Estimates for ideal, clean interfaces

Compound & Method & Remark & Work of separation [J m⁻²] \\
\hline
orthorhombic Nb2B3 (010)/rhombohedral Ba2PCl (10-14) & surrogate r²SCAN+rVV10 & this method failed a lab check: work of separation & 1.45 \\